Estimated by a model fitted to DFT

surrogate HSE06 run on beta-Si3N4 (P63/m), Mg-on-Si substitution paired with one Sn atom in place of a host Si atom at nearest-neighbour distance finished: complex binding energy for total charge +1 = 0.39 eV